Surrogate-model predictions

Within ML-predicted r²SCAN+rVV10, tetragonal NbAs (103) grown on rhombohedral NdAlO₃ (101̄4) (remark: this method failed a lab check: work of separation) is found to have a work per unit area to separate the interface into two free surfaces of 1.05 J m-2. Within ML-predicted r²SCAN+rVV10, NiAs-type RhTe (101̄1) grown on hexagonal PbI₂ (0001) (remark: this method failed a lab check: work of separation) is found to have a work per unit area to separate the interface into two free surfaces of 0.29 J m-2. Within ML-predicted r²SCAN+rVV10, Fm-3m Al(110) on I-42m Cu2HgSiTe4(110) (remark: this method failed a lab check: work of separation) is found to have a work per unit area to separate the interface into two free surfaces of 0.97 J m-2. Within ML-predicted r²SCAN+rVV10, tetragonal TaO₂ (100) grown on CsCl-type TbZn (110) is found to have a work per unit area to separate the interface into two free surfaces of 2.09 J m-2. hexagonal LiPd (0001) grown on tetragonal Ta₂Si (112) was studied in ML-predicted r²SCAN+rVV10, where its work per unit area to separate the interface into two free surfaces equals 3.7 J m-2. Within ML-predicted r²SCAN+rVV10, Pm-3m CoAl(110) on P213 RuSi(110) (remark: this method failed a lab check: work of separation) is found to have a work per unit area to separate the interface into two free surfaces of 4.19 J m-2. cubic NdB₆ (111) grown on rhombohedral Ba₃As₂O₈ (0001) was studied in ML-predicted r²SCAN+rVV10 (remark: this method failed a lab check: work of separation), where its work per unit area to separate the interface into two free surfaces equals 0.68 J m-2. Within ML-predicted r²SCAN+rVV10, cubic V₃Si (110) grown on C15 NdPt₂ (110) is found to have a work per unit area to separate the interface into two free surfaces of 4.36 J m-2.